Estimates for ideal, clean interfaces

When a film of nickel monosilicide (001) [Pnma] on bismuth vanadate (010) [Pbcn] is calculated with ML-predicted r²SCAN+rVV10 (remark: this method failed a lab check: work of separation), the work of separation is 1.5 J/m^2.

We ran ML-predicted r²SCAN+rVV10 on a film of trivanadium silicide (110) [Pm-3n] on BaNbO$_3$(110) [Pm-3m] and found that its work of separation is 2.68 J/m^2.

When Cmcm ZrSi2(001) on Fm-3m LaS(100) is calculated with ML-predicted r²SCAN+rVV10, the work of separation is 1.43 J/m^2.

When a film of barium titanate (210) [P4mm] on SrIn$_2$P$_2$(10-10) [P6$_3$/mmc] is calculated with ML-predicted r²SCAN+rVV10, the work of separation is 0.71 J/m^2.

When Fm-3m Ca(110) on Fd-3m MgAl2O4(110) is calculated with ML-predicted r²SCAN+rVV10 (remark: this method failed a lab check: work of separation), the work of separation is 1.63 J/m^2.

We ran ML-predicted r²SCAN+rVV10 on a film of LaCu$_2$(10-11) [P6/mmm] on hafnium monosilicide (210) [Pnma] and found that its work of separation is 2.31 J/m^2.

When a film of nickel nitride (0001) [P6$_3$22] on cobalt aluminide (111) [Pm-3m] is calculated with ML-predicted r²SCAN+rVV10, the work of separation is 4.4 J/m^2.

We ran ML-predicted r²SCAN+rVV10 on a film of Ti$_3$Se$_4$(10-10) [P6$_3$/m] on molybdenum ditelluride (001) [P2$_1$/m] and found that its work of separation is 0.91 J/m^2.

When Fm-3m LaTe(100) on F-43m InSb(110) is calculated with ML-predicted r²SCAN+rVV10 (remark: this method failed a lab check: work of separation), the work of separation is 0.94 J/m^2.

When C2/m NbSb2(10-1) on R3m KBrO3(11-20) is calculated with ML-predicted r²SCAN+rVV10 (remark: this method failed a lab check: work of separation), the work of separation is 0.51 J/m^2.

When a film of Pt$_2$B(10-10) [P6$_3$/mmc] on cobalt monoboride (210) [Pnma] is calculated with ML-predicted r²SCAN+rVV10, the work of separation is 3.4 J/m^2.

We ran ML-predicted r²SCAN+rVV10 on a film of MgAg(110) [Pm-3m] on disilicon dinitride oxide (100) [Cmc2$_1$] (remark: this method failed a lab check: work of separation) and found that its work of separation is 2.73 J/m^2.

We ran ML-predicted r²SCAN+rVV10 on a film of yttrium disilicide (101) [I4$_1$/amd] on neodymium monoselenide (100) [Fm-3m] and found that its work of separation is 1.37 J/m^2.

When a film of yttrium dihydride (111) [Fm-3m] on tungsten carbide (11-20) [P-6m2] is calculated with ML-predicted r²SCAN+rVV10, the work of separation is 2.56 J/m^2.

We ran ML-predicted r²SCAN+rVV10 on a film of BaCu$_2$O$_2$(001) [I4$_1$/amd] on bismuth oxybromide (001) [P4/nmm] and found that its work of separation is 0.58 J/m^2.

When a film of Nb$_2$B$_3$(010) [Cmcm] on lutetium niobate (110) [C2/c] is calculated with ML-predicted r²SCAN+rVV10 (remark: this method failed a lab check: work of separation), the work of separation is 1.45 J/m^2.

When Pm-3m HfRu(100) on Pm-3n V3Si(110) is calculated with ML-predicted r²SCAN+rVV10, the work of separation is 5.3 J/m^2.

We ran ML-predicted r²SCAN+rVV10 on a film of MgMoN$_2$(10-10) [P6$_3$/mmc] on calcium dialuminate (100) [C2/c] and found that its work of separation is 1.16 J/m^2.

We ran ML-predicted r²SCAN+rVV10 on a film of yttrium fluoride (101) [Pnma] on silver tetrafluoroaurate (112) [I4/mcm] and found that its work of separation is 0.65 J/m^2.

We ran ML-predicted r²SCAN+rVV10 on Fm-3m PbS(110) on Pbcn Rh2S3(010) and found that its work of separation is 0.77 J/m^2.

We ran ML-predicted r²SCAN+rVV10 on a film of ScPd$_3$(111) [Pm-3m] on NbAu$_2$(10-10) [P6/mmm] and found that its work of separation is 4.37 J/m^2.

When a film of Ta$_2$AlC(0001) [P6$_3$/mmc] on TiIr$_3$(110) [Pm-3m] is calculated with ML-predicted r²SCAN+rVV10, the work of separation is 6.53 J/m^2.

We ran ML-predicted r²SCAN+rVV10 on P4/nmm LaOCl(001) on I41/amd YPO4(110) and found that its work of separation is 0.46 J/m^2.

When a film of lithium bromide (110) [Fm-3m] on AlO$_2$H(100) [Pnma] is calculated with ML-predicted r²SCAN+rVV10, the work of separation is 0.24 J/m^2.

We ran ML-predicted r²SCAN+rVV10 on a film of tungsten(111) [Pm-3n] on tantalum disilicide (0001) [P6$_4$22] and found that its work of separation is 4.98 J/m^2.

We ran ML-predicted r²SCAN+rVV10 on a film of Sr$_3$Ti$_2$O$_7$(001) [I4/mmm] on AgScSe$_2$(10-12) [P-3m1] and found that its work of separation is 1.04 J/m^2.

When Pm-3n Mo3Si(110) on R-3c Al2O3(01-12) is calculated with ML-predicted r²SCAN+rVV10 (remark: this method failed a lab check: work of separation), the work of separation is 1.99 J/m^2.

We ran ML-predicted r²SCAN+rVV10 on a film of titanium carbide (100) [Fm-3m] on indium arsenide (100) [F-43m] (remark: this method failed a lab check: work of separation) and found that its work of separation is 1.06 J/m^2.

When P21/m ZrS3(001) on I-42d CuGaS2(110) is calculated with ML-predicted r²SCAN+rVV10, the work of separation is 0.35 J/m^2.

When a film of lithium antimonide (100) [Fm-3m] on iron monosilicide (100) [P2$_1$3] is calculated with ML-predicted r²SCAN+rVV10, the work of separation is 1.92 J/m^2.

We ran ML-predicted r²SCAN+rVV10 on a film of niobium(110) [Im-3m] on Rb$_2$CaH$_4$(001) [I4/mmm] (remark: this method failed a lab check: work of separation) and found that its work of separation is 0.45 J/m^2.

When R-3m LaCuO2(01-12) on Cmce Bi2TeO6(110) is calculated with ML-predicted r²SCAN+rVV10, the work of separation is 1.04 J/m^2.